Output of a DFT surrogate for known or invented materials (not first-principles results)

formula, symmetry, system, method, remark, result
titanium tin oxide Ti3SnO8, P2, -, ML-DFT-PBEsol, -, predicted bandgap 2.32 eV
NbSn2Bi, C2/m, -, ML-r²SCAN+rVV10, -, enthalpy of formation -0.02 eV atom⁻¹
lead tin vanadium oxide PbSnV2O8, Pm, -, ML-r²SCAN+U, -, electron effective mass 3.8 m₀
lithium cadmium silicide Li2CdSi, F-43m, (110) surface, an ML model of the study of adsorption in HSE06 (starting from r²SCAN's structures), -, Ead of H using HSE06 -0.22 eV
Al0.0625Ga0.9375As/Al0.25Ga0.75As0.375P0.625 on GaAs(001), -, -, ML-HSE06+SOC, this method failed a lab check, Ev(Al0.0625Ga0.9375As) - Ev(Al0.25Ga0.75As0.375P0.625) 0.29 eV
thortveitite-structured Sc2Si2O7(110)–CuZn(110) interface, -, -, ML-r²SCAN+rVV10 with HSE06 band edges, -, electron injection barrier 1.94 eV
In0.3125Ga0.6875As0.25Sb0.75/AlSb heterojunction (substrate: InAs(001)), -, -, ML-HSE06+SOC, this method failed a lab check, Ec(AlSb) - Ec(In0.3125Ga0.6875As0.25Sb0.75) 0.75 eV
"zinc-blende ZnTe(110) grown on cubic HfO2(110), coincidence cell 2", -, -, ML-r²SCAN+rVV10 with HSE06 band edges, -, Ev(ZnTe) - Ev(HfO2) 2.71 eV